| compound | space group | system | theory | remark | result |
|---|---|---|---|---|---|
| La2MnGe5Ru4Rh2 | Cm | - | ML-r²SCAN | - | E_form -0.7 eV atom⁻¹ |
| TaTi5Zr5CoCa4O28 | P1 | - | ML-r²SCAN+rVV10 | - | bulk modulus K 170 GPa |
| Fr2NiMnC6N6 | Fm-3m | 300 K | ML-r²SCAN | - | isotopically pure lattice thermal conductivity 1.5 W/(m K) |
| Pb2SnLa5(010) slab | Pbam | - | ML-r²SCAN+rVV10 | - | work function φ 3.1 eV |
| Li2S | Cmcm | (021) surface | ML-r²SCAN | - | ionization energy 4.7 eV |
| WReAl2O10 | Cm | - | ML-r²SCAN | - | electronic part of the relative permittivity at the r²SCAN level 4.0 |
| Bi2(SO4)(TeO3)2 | C2/c | Te vacancy | ML-HSE06 | further charges may be stable | ε(+/0) − Ev 1.6 eV |
| Al4AuNi5 | P4/mmm | - | ML-r²SCAN | - | E_form -0.5 eV atom⁻¹ |
| LiAlC2O6 | F-43m | - | ML-r²SCAN+U | - | mh 4 m₀ |
| Zr4TaN5 | I4/mmm | - | ML-r²SCAN | - | estimated energy gap 0.0 eV |
| In0.5625Ga0.4375As/In0.9375Ga0.0625Sb heterojunction on GaSb(001) | - | - | ML-HSE06 + spin-orbit coupling | this method failed a lab check | conduction band offset Ec(In0.9375Ga0.0625Sb) − Ec(In0.5625Ga0.4375As) 0.7 eV |
| Sn3Al15Li8Te4As11 | Cm | - | ML-r²SCAN | without LO-TO splitting | highest optical phonon frequency at Γ 429 cm-1 |
| FeNi (101) (P4/mmm)/BaWO4 (101) (I41/a) contact | - | - | ML-r²SCAN+rVV10 with HSE06 band edges | this method failed a lab check | ΦBn 1.7 eV |
| InRhCa | Pnma | - | ML-r²SCAN+rVV10 | - | E_form -0.6 eV atom⁻¹ |
| AlCu2SrS4(102) slab | I-42m | - | ML-r²SCAN | - | surface formation energy 0.5 J/m² |
| bilayer As2Si2O5(OH)4 (space group 1) | - | - | ML-r²SCAN+rVV10 | this method failed a lab check | work of adhesion 0.28 J/m² |
| Sc3Ca2F8 | C2/m | - | ML-r²SCAN | - | shear modulus μ 23 GPa |
| tetragonal MoMgSr2O6 | - | vacant Mo site, optimal growth conditions for forming the defect | ML-r²SCAN with HSE06 band edges | further charges may be stable | midgap formation energy 7.1 eV |
| Cr11Ru4 | P42/mnm | (100) surface | an ML model of the study of adsorption in HSE06+D4 (starting from r²SCAN's structures) | - | H adsorption energy (HSE06+D4) -1.0 eV |
| Si (111)–VIr interface, with O segregated at the interface | - | - | ML-r²SCAN with HSE06 band edges | this method failed a lab check | ΦBn 0.6 eV |
| 6H-SiC (000-1)–TiAl2 interface | - | - | ML-r²SCAN with HSE06 band edges | this method failed a lab check | ΦBn 1.4 eV |
| Si0.34375Ge0.65625/Ge0.96875Sn0.03125 on Si0.25Ge0.75(001) | - | - | ML-HSE06 + spin-orbit coupling | this method failed a lab check | valence band offset Ev(Si0.34375Ge0.65625) − Ev(Ge0.96875Sn0.03125) -0.4 eV |
| PuLaO2Br2 | P4mm | - | ML-r²SCAN+rVV10 | - | bulk modulus K 55 GPa |
| Fe2O3 (0001) (R-3c)/MoTe2 (0001) (P63/mmc) heterointerface | - | - | ML-r²SCAN+rVV10 with HSE06 band edges | - | valence band offset Ev(Fe2O3) − Ev(MoTe2) -0.8 eV |